ML-r2SCAN gives Au3Sn2Ga2 in C2/m an interband contribution to ε2 at 3 eV of 10.7.
ML-r2SCAN gives BaPt2Sn in P6_3/mmc an interband contribution to ε2 at 3 eV of 6.69.
ML-r2SCAN gives VRu2Ir in Amm2 an interband contribution to ε2 at 3 eV of 32.7.
ML-r2SCAN gives Y8Sc4ZnAg2As9 in P6_3/mmc an interband contribution to ε2 at 3 eV of 11.7.